Ni2IrPt2 (R-3m) by ML-r²SCAN => interband ε2 (3 eV) 13.0
Ti3V2Au (Imma) by ML-r²SCAN => interband ε2 (3 eV) 18.5
ZrCuGeSb (P4/nmm) by ML-r²SCAN => interband ε2 (3 eV) 18.1
La2Zn4AgGe3 (P-4m2) by ML-r²SCAN => interband ε2 (3 eV) 18.4
YAlCu4Ni4Pd3 (P4/mmm) by ML-r²SCAN => interband ε2 (3 eV) 11.8
Mg3Re3In2B (P42/mmc) by ML-r²SCAN => interband ε2 (3 eV) 15.7
Al2Ga2CoNiMo2 (Pmmm) by ML-r²SCAN => interband ε2 (3 eV) 14.0
CaRh2Cu2 (P4/nmm) by ML-r²SCAN => interband ε2 (3 eV) 11.6
Ba2B6SbPd6W9 (C2/m) by ML-r²SCAN => interband ε2 (3 eV) 16.3
Nd7Se8 (Fm-3m) by ML-r2SCAN+rVV10 => interband ε2 (3 eV) 1.89
O3Ag3Ga2 (P-62m) by ML-r²SCAN => interband ε2 (3 eV) 4.51
Zr2RhGaN (P4/mmm) by ML-r²SCAN => interband ε2 (3 eV) 15.8
AgCePd4 (F-43m) by ML-r²SCAN => interband ε2 (3 eV) 14.7
Nb3Mo13 (R-3m) by ML-r²SCAN => interband ε2 (3 eV) 23.2
HfNbLaC (P-6m2) by ML-r²SCAN => interband ε2 (3 eV) 12.4
IrO(O2)F (Immm) by ML-r2SCAN+rVV10 => interband ε2 (3 eV) 3.17
Mg2TiAl6Cr2 (Imm2) by ML-r²SCAN => interband ε2 (3 eV) 20.1
Tb7Fe3Si14B15 (P4/mnc) by ML-r²SCAN => interband ε2 (3 eV) 15.3
ScCu4Sn6 (I-42m) by ML-r²SCAN => interband ε2 (3 eV) 14.6
Hf3VCr12 (P4/mmm) by ML-r²SCAN => interband ε2 (3 eV) 22.3
Zr2Ru5ZnSi2 (P4/mbm) by ML-r²SCAN => interband ε2 (3 eV) 20.0
TaMoC2 (R-3m) by ML-r²SCAN => interband ε2 (3 eV) 12.3
CaMgIn2Rh2 (Pmmm) by ML-r²SCAN => interband ε2 (3 eV) 7.9
YNiPt (P-62m) by ML-r²SCAN => interband ε2 (3 eV) 13.8